Machine-learning estimates, not calculations

Q: What does estimated HSE06 give for a complex of W substituting for Sn and a N atom at an interstitial site in rutile SnO2 (remark: shallow levels aren't counted)?
A: The transition level above valence band (+5/+4) is 0.05 eV.

Q: What does surrogate HSE06 give for interstitial Hf atoms carrying total charge +1 in In0.5Ga0.5As, with In and Ga in alternate (001) planes (the real alloy is mostly random)?
A: The kinetic barrier to long-range diffusion is 1.43 eV.

Task: estimate the ML-HSE06 result for P on the Si site beside Ge replacing a Si atom in alpha-quartz SiO2 [P3221].
Answer: pair binding energy for a Fermi level at the conduction band's bottom 0.53 eV

Task: estimate the estimated HSE06 result for interstitial gallium paired with interstitial manganese in hexagonal GaN.
Answer: binding energy of the +3 complex 0.41 eV

Task: estimate the ML-HSE06 result for a Ti_In substitution beside Ti at an In site in bixbyite In2O3.
Answer: stabilization energy of the pair in Ti_In(+1) + Ti_In(+1) → Ti_In–Ti_In(+2) -0.25 eV

Q: What does surrogate r2SCAN give for Ta(Al) diffusing via V(Al) in charge state -1 in wurtzite AlN?
A: The migration barrier is 2.99 eV.

Task: estimate the ML-HSE06 result for a complex of an iron atom occupying a hafnium site and sulfur on the oxygen site in monoclinic HfO2 [P21/c].
Answer: binding energy (positive if they attract) (Fe_Hf(-2) + S_O(0) → Fe_Hf–S_O(-2)) 0.94 eV

Task: estimate the ML-HSE06 result for In on Zr's site next to W on Hf's site in HfZrO4 [Pc] (an ordered alloy).
Answer: energy gain upon In_Zr(-1) + W_Hf(-3) → In_Zr–W_Hf(-4) -0.24 eV

Task: estimate the ML-predicted HSE06 result for a fluorine atom at an interstitial site next to interstitial nitrogen in wurtzite ZnO (remark: shallow levels aren't counted).
Answer: transition level for +2/+1 relative to the VBM 0.25 eV

Q: What does ML-HSE06 give for Se on N's site next to interstitial O in BN [F-43m]?
A: The pair binding energy for a Fermi level at the conduction band's bottom is 2.23 eV.

Q: What does surrogate HSE06 give for Si at a site normally held by Al and one P atom in place of a host Al atom side by side in α-Al2O3 (remark: shallow levels aren't counted)?
A: The ε(+1/-1) − E_V is 5.68 eV.

Q: What does surrogate HSE06 give for C on O's site next to Zn on Ti's site in tetragonal SrTiO3?
A: The binding energy for C_O(+6) + Zn_Ti(-2) → C_O–Zn_Ti(+4) is 1.52 eV.

Q: What does ML-predicted HSE06 give for the nearest-neighbour pair of P on the C sublattice and Bi on the C sublattice in diamond (remark: shallow levels aren't counted)?
A: The 0/-1 level, VBM-referenced is 4.62 eV.

Q: What does surrogate HSE06 give for the nearest-neighbour pair of Mn occupying one Ti site and C on the O sublattice in rutile TiO2 [P42/mnm]?
A: The binding energy of the -3 complex is -0.09 eV.

Q: What does ML-HSE06 hybrid DFT give for a Ga-for-Ge substitution neighboring a vanadium interstitial in zinc blende SiGe (ordered alloy)?
A: The E_bind (Fermi level at the conduction band minimum, positive = bound) is 0.36 eV.

Task: estimate the ML-predicted HSE06 result for a complex of a Nb_La substitution and rhenium on the lanthanum site in rhombohedral LaAlO3 [R-3c] (remark: shallow levels aren't counted).
Answer: energy of the -1/-2 transition above the valence band top 4.91 eV

Q: What does estimated HSE06 give for Te on Si's site next to interstitial F in 4H-SiC [P63mc]?
A: The Fermi-level-dependent binding energy at the valence band's top is -0.67 eV.

Task: estimate the ML-HSE06 result for Sr at a site normally held by In immediately neighbouring As substituting for In in zinc-blende InP [F-43m].
Answer: binding energy (positive if they attract) (between neutral defects) 1.53 eV

Q: What does estimated HSE06 give for Cl on O's site next to Sc on Sn's site in litharge-type SnO?
A: The pair binding energy for a Fermi level at the conduction band's bottom is 0.47 eV.

Q: What does estimated HSE06 give for P substituting for Si directly beside substitutional Pd on the Si site in silicon (remark: shallow levels aren't counted)?
A: The energy of the 0/-1 transition above the valence band top is 1.01 eV.

Task: estimate the ML-estimated HSE06 result for aluminum on the gallium site next to carbon in place of one phosphorus atom in zinc-blende GaP.
Answer: E_B (neutral) 0.05 eV

Q: What does ML-HSE06 give for C on O's site next to interstitial Co in monoclinic Ga2O3 (remark: shallow levels aren't counted)?
A: The +5/+2 thermodynamic level (from VBM) is 1.65 eV.

Q: What does surrogate r2SCAN give for interstitial Mn atoms with charge +3 in GaAs [F-43m] (zinc-blende)?
A: The diffusion barrier is 0.88 eV.

Task: estimate the surrogate HSE06 result for Sn at a site normally held by Si and the Mg_Si substitutional defect on neighbouring sites in orthorhombic Si2N2O (remark: shallow levels aren't counted).
Answer: +1/0 charge-state transition energy above the VBM 0.43 eV